Values estimated by a neural network for materials that may not exist (not calculations)

Calculations on the interface of Al$_{0.5}$Ga$_{0.5}$As$_{0.75}$P$_{0.25}$ with SiGe (Ge fraction 0.8125), strained to GaAs (001) with ML-HSE06 + SOC (remark: this method failed a lab check) yield a barrier height for electrons going from Al$_{0.5}$Ga$_{0.5}$As$_{0.75}$P$_{0.25}$ to Si$_{0.1875}$Ge$_{0.8125}$ of -0.12 eV.
Calculations on C$_{10}$H$_{11}$MnO$_3$ (P6$_3$/m) with ML-DFT-r2SCAN yield a static ε$_r$ of 3.83.
With ML-DFT-HSE06, we obtain for Zr$_4$H$_7$SnNO$_5$ (P2$_1$/c) an estimated energy gap of 2.56 eV.
Calculations on the (110) surface of Sr2Pd2In (P4/mbm) with ML-DFT-r2SCAN yield an E$_{vac}$ − E$_F$ of 3.03 eV.
With ML-DFT-r2SCAN, we obtain for the (010) facet of YMnGe (yttrium manganese germanide) (Pnma) an E$_{vac}$ − E$_F$ of 3.60 eV.
Calculations on Fe and Sn on each other's sites in Fe$_5$Sn intermetallic (P-3m1) (charge: 0) with ML-DFT-r2SCAN yield a formation energy of a close antisite pair of 0.35 eV.
With ML-DFT-r2SCAN, we obtain for FeNi on an a-HfO$_2$ substrate, with 7 O/nm² at the interface (remark: a learned potential made the glass) an unrelaxed work of separation of 2.79 J/m^2.
With an ML model of the study of adsorption in HSE06+D4 (starting from r2SCAN+rVV10's structures), we obtain for the (012) facet of Rh$_3$PdGe$_4$ (rhodium palladium germanide) (P2$_1$/m) a CO adsorption energy (HSE06+D4) of -1.51 eV.
Calculations on Pm-3m LaB6(111) on R-3 CaSnF6(01-12) with ML-r2SCAN+rVV10 with HSE06 band edges (remark: this method failed a lab check) yield an n-SBH of 0.91 eV.
Calculations on the N-terminated diamond(110)/Ta$_2$Co interface with ML-DFT-r2SCAN yield a specific interfacial energy of 4.91 J/m^2.
With ML-r2SCAN with HSE06's shift, we obtain for amorphous Sb60B40 oxynitride with 15% N (remark: a learned potential made the glass; this method failed a lab check) an estimated Tauc band gap of 3.60 eV.
With ML-DFT-r2SCAN, we obtain for ZnMoO$_4$ (zinc molybdenum oxide) (I4$_1$/a) (remark: without LO-TO splitting) a highest phonon wavenumber at q = 0 (without LO–TO splitting) of 912 1/cm.
With ML-DFT-r2SCAN, we obtain for Rb$_2$La$_2$SnS$_3$O$_8$ (I-42m) a m$_h$ of 1.94 m0.
With ML-DFT-r2SCAN, we obtain for Nd(BF$_4$)$_3$ (P6$_3$/m) a static ε$_r$ of 4.64.
With ML-r2SCAN+rVV10, we obtain for a-Ta–Si–Hf–O (22.2 at.% Ta, 5.6 at.% Si, 1.8 at.% Hf and 70.4 at.% O) (remark: a learned potential made the glass) a volumetric mass density of 6.58 g cm⁻³.
With ML-r2SCAN+rVV10, we obtain for the (110) facet of La$_3$Ti$_4$Ge$_4$ (lanthanum titanium germanide) (P2/m) an E$_{vac}$ − E$_F$ of 2.97 eV.
With ML-DFT-r2SCAN, we obtain for crystalline TiAlN2 on amorphous HfSiO4 with 7 O/nm² between them (remark: a learned potential made the glass) an unrelaxed work of separation of 3.44 J/m^2.
Calculations on RuPt$_2$ intermetallic (Pmn2$_1$) with ML-r2SCAN+rVV10 yield a ΔH$_f$ of -0.01 eV per atom.
With ML-r2SCAN and r2SCAN+rVV10, we obtain for Sr$_{11}$SnSb$_6$Se$_9$S$_{12}$ (R-3m) a static ε$_r$ of 41.3.
With ML-DFT-r2SCAN, we obtain for monoclinic La$_2$SiO$_5$ an electronic contribution to the dielectric constant from r2SCAN of 3.67.
With ML-r2SCAN+rVV10 with HSE06 band edges, we obtain for the NiAl(110)/CaO(001) interface an n-SBH of 2.33 eV.
Calculations on $\mathrm{Ga_{Zn}}$ in ZnS (zinc sulfide) (P3m1) (growth conditions giving the lowest defect formation energy) with ML-r2SCAN with HSE06 band edges (remark: further charges may be stable) yield a formation energy with the Fermi level at midgap of -0.12 eV.
With ML-r2SCAN+rVV10 with HSE06 band edges, we obtain for ZrSe$_2$ monolayer/Cu(111) (remark: this method failed a lab check) an n-SBH of 0.22 eV.
Calculations on the (100) facet of Ni$_2$Sm$_2$O$_7$ (nickel samarium oxide) (Fd-3m) (from the bulk band edges) with ML-r2SCAN+U (remark: 4f levels left out) yield an E$_{vac}$ − E$_{VBM}$ of 5.67 eV.
Calculations on a (101)-oriented surface of cerium ruthenium silicide (CeRu₂Si₂) (I4/mmm, #139) with ML-DFT-r2SCAN yield an E$_{vac}$ − E$_F$ of 4.36 eV.
Calculations on BaMgO$_2$ (barium magnesium oxide) (R-3m) with ML-r2SCANh yield a high-frequency relative permittivity of 3.72.
With ML-DFT-r2SCAN, we obtain for Ca$_4$Pt$_2$Be intermetallic (R-3m) a bare plasma frequency ω$_{pl}$ of 3.12 eV.
Calculations on the (100) facet of Co$_2$Ga intermetallic (Pnma) with ML-DFT-r2SCAN yield a γ$_{surf}$ of 1.74 J/m^2.
Calculations on the CoAl(110)/CaO(001) interface with ML-r2SCAN+rVV10 (remark: this method failed a lab check) yield an interface separation energy of 0.88 J/m^2.
With ML-DFT-r2SCAN, we obtain for YRh2Si2 (I4/mmm) an incompressibility of 168 GPa.
With ML-HSE06 + SOC, we obtain for the interface of In$_{0.3125}$Al$_{0.5}$Ga$_{0.1875}$N with In$_{0.125}$Al$_{0.3125}$Ga$_{0.5625}$N, strained to GaN (0001) (remark: this method failed a lab check) a barrier height for holes going from In$_{0.3125}$Al$_{0.5}$Ga$_{0.1875}$N to In$_{0.125}$Al$_{0.3125}$Ga$_{0.5625}$N of 0.14 eV.
With an ML model of the study of adsorption in HSE06 (starting from r2SCAN+rVV10's structures), we obtain for the (001) facet of CrS$_3$ (chromium sulfide) (P2$_1$/m) a HSE06 adsorption energy of CO of -0.03 eV.